ML-r2SCAN predicts that La2IrPd3Si4 in P-4m2 has a bulk modulus of 137 GPa. ML-HSE06 predicts that Rb9Al2V6I3O27 in Cm has an estimated band gap of 3.4 eV. ML-HSE06 predicts that the (111) surface of CsBiTeS in P21/c (from the bulk band edges) has an ionization energy of 4.7 eV. ML-r2SCAN+U gives the (111) surface plane of AlMoO4 in C2/c a surface energy of 1.0 J/m². ML-r2SCAN with HSE06 band edges predicts that GaAs(001) with a TiB2 overlayer (remark: this method failed a lab check) has an electron barrier of 0.5 eV. ML-r2SCAN+rVV10 predicts that HfAs5 (2L) (remark: this method failed a lab check) has a work of separation of 0.37 J/m². ML-HSE06 + SOC predicts that Ga0.8125Al0.1875As/In0.125Al0.625Ga0.25P on a (110) GaAs0.625P0.375 substrate (remark: this method failed a lab check) has a hole barrier from the first layer into the second of 0.8 eV. ML-r2SCAN+rVV10 gives H30C31N4O10 in P-1 an estimated band gap of 2.0 eV.